Estimated by a model fitted to DFT

monoclinic hafnium dioxide (P2_1/c, No. 14), Ca substituting for Hf neighboring Ca substituting for Hf (CaHf–CaHf)
functional: estimated DFT-HSE06
remark: shallow levels aren't counted
(-/0) level relative to the valence band maximum: 1.07 eV